rhombohedral B$_4$P$_5$H$_{11}$C$_{10}$Br (space group R3c); ML-r²SCAN+rVV10; effective mass of a hole (m*$_h$) 7.2 m_e
trigonal thallium niobate (TlNbO$_3$) (space group P$\bar{3}$1c); ML-r²SCAN+rVV10; effective mass of a hole (m*$_h$) 0.54 m_e
monoclinic Hg(VF$_6$)Br (space group Cm); ML-r²SCAN+rVV10; effective mass of a hole (m*$_h$) 3.9 m_e
K3Nd3P4S16 (space group C2/c); ML-r²SCAN+rVV10; effective mass of a hole (m*$_h$) 3.7 m_e
orthorhombic AgScMgTe$_3$ (space group Cmcm); ML-r²SCAN+rVV10; effective mass of a hole (m*$_h$) 0.38 m_e
PrHo3S6 (space group P21/m); ML-r2SCAN; effective mass of a hole (m*$_h$) 0.74 m_e
orthorhombic Li$_3$Y$_6$Br$_{14}$Cl$_7$ (space group Pnma); ML-r²SCAN+rVV10; effective mass of a hole (m*$_h$) 4.1 m_e
cubic As$_3$H$_{16}$Br$_4$N (space group P$\bar{4}$3m); ML-r²SCAN+rVV10; effective mass of a hole (m*$_h$) 2.62 m_e
rhombohedral RbNaHg$_2$Br$_6$ (space group R$\bar{3}$); ML-r²SCAN+rVV10; effective mass of a hole (m*$_h$) 4.1 m_e
P-gold(I) bromide; ML-r²SCAN+rVV10; effective mass of a hole (m*$_h$) 0.78 m_e
orthorhombic K$_3$PaSe$_4$ (space group Cmmm); ML-r²SCAN+rVV10; effective mass of a hole (m*$_h$) 1.50 m_e
CaZnO2 (space group P42/nnm); ML-r²SCAN, averaged at 300 K, over all directions; direction-averaged hole mass 1.08 m_e
K2PuI4Br2 (space group C2/m); ML-r²SCAN+rVV10; effective mass of a hole (m*$_h$) 1.51 m_e
CuZn2Te2I (space group P3m1); ML-r²SCAN+rVV10; effective mass of a hole (m*$_h$) 0.63 m_e
monoclinic SiH$_{24}$C$_{19}$O$_6$ (space group Cm); ML-r²SCAN+rVV10; effective mass of a hole (m*$_h$) 11.0 m_e
monoclinic SnPrF$_5$ (space group C2/c); ML-r2SCAN; effective mass of a hole (m*$_h$) 2.74 m_e
monoclinic Ca$_2$NbO$_3$P (space group P2$_1$); ML-r2SCAN; effective mass of a hole (m*$_h$) 1.12 m_e
rhombohedral mercury(II) hexafluorosilicate (HgSiF$_6$) (space group R$\bar{3}$); ML-r2SCAN; effective mass of a hole (m*$_h$) 3.9 m_e
triclinic C$_{13}$H$_{12}$Br$_2$N$_4$OZn (space group P$\bar{1}$); ML-r²SCAN+rVV10; effective mass of a hole (m*$_h$) 6.9 m_e
monoclinic Na$_3$PuBr$_7$ (space group Cm); ML-r²SCAN+rVV10; effective mass of a hole (m*$_h$) 4.6 m_e
triclinic LiGdH$_{17}$C$_{16}$N$_3$O$_{17}$ (space group P$\bar{1}$); ML-r²SCAN+rVV10; effective mass of a hole (m*$_h$) 13.4 m_e
triclinic CoNbF$_6$ (space group P$\bar{1}$); ML-r²SCAN+U; effective mass of a hole (m*$_h$) 12.0 m_e
orthorhombic AcCdAsSe (space group Pmmn); ML-r²SCAN+rVV10; effective mass of a hole (m*$_h$) 0.45 m_e
monoclinic KTmBr$_4$ (space group C2/c); ML-r²SCAN+rVV10; effective mass of a hole (m*$_h$) 2.33 m_e